Learned estimates of DFT results.

[ML-r2SCAN+rVV10] Ce3LaTe3 (space group P21/m): bulk modulus = 48.9 GPa
[ML-r²SCAN] GeO5SbY (space group Cm): bulk modulus = 84 GPa
[ML-r2SCAN+rVV10] MnCrS4 (space group P2/m): bulk modulus = 47.8 GPa
[ML-r2SCAN+rVV10] PtSSi (space group R3): bulk modulus = 165 GPa